At the ML-r2SCAN+rVV10 level, AlSi4As (Pmn2_1) shows an E_f of -0.13 eV per atom.
According to ML-r2SCAN+rVV10, the (010) surface plane of Ge2Sn3O10 (Cmm2) has an IP of 7.82 eV.
According to ML-r2SCAN meta-GGA, Mg4CdTe5 (P3m1) has a predicted band gap of 2.17 eV.
At the ML model of the study of adsorption in HSE06+D4 (starting from r2SCAN's structures) level, the (10-10) surface of MgTaC2 (P63/mmc) shows an energy change on oxygen adsorption using the HSE06 hybrid functional with Grimme's D4 dispersion of -1.27 eV.
At the ML-r2SCAN meta-GGA level, amorphous Al0.4Pb0.33Bi0.27O1.335 (remark: a learned potential made the glass) shows a static dielectric constant of 16.3.
According to ML-DFT (PBEsol), the (2-21) surface of Lu14Ti9CoN26 (P-1) has a surface energy γ of 1.45 J/m2.
According to ML-HSE06 hybrid DFT, C2H7O8P2Ca (P-1) has a predicted band gap of 7.53 eV.
According to ML-r2SCAN with HSE06 band edges, phosphorus incorporated on the sulfur sublattice in Sc2O2S (P6_3/mmc) (growth conditions giving the lowest defect formation energy) (remark: further charges may be stable) has a defect formation energy at mid-gap of 1.19 eV.